{"compound": "Ti–Hf–B glass (76 at.% Ti, 6 at.% Hf and 18 at.% B)", "method": "ML-r2SCAN", "remark": "a learned potential made the glass", "density [g/cm3]": 5.28}
{"compound": "amorphous Hf0.49Ta0.28Nb0.15Y0.08Ox", "method": "ML-r²SCAN+rVV10", "remark": "a learned potential made the glass", "density [g/cm3]": 7.87}
{"compound": "amorphous Zn60In22B18 oxide", "method": "ML-r²SCAN+rVV10", "remark": "a learned potential made the glass", "density [g/cm3]": 5.42}
{"compound": "amorphous Si73La27 oxynitride with 48% N", "method": "ML-r²SCAN+rVV10", "remark": "a learned potential made the glass", "density [g/cm3]": 4.02}
{"compound": "Ni–Nb–Al–P glass (58 at.% Ni, 14 at.% Nb, 8 at.% Al and 20 at.% P)", "method": "ML-r2SCAN", "remark": "a learned potential made the glass", "density [g/cm3]": 7.58}
{"compound": "amorphous Bi38Al35Hf27 oxynitride with 26% N", "method": "ML-r²SCAN+rVV10", "remark": "a learned potential made the glass", "density [g/cm3]": 7.42}
{"compound": "amorphous Ti0.47Al0.37La0.16Ox", "method": "ML-r²SCAN+rVV10", "remark": "a learned potential made the glass", "density [g/cm3]": 4.19}
{"compound": "amorphous Ge–As–Se (38 at.% Ge, 18 at.% As and 44 at.% Se)", "method": "ML-r²SCAN+rVV10", "remark": "a learned potential made the glass", "density [g/cm3]": 4.66}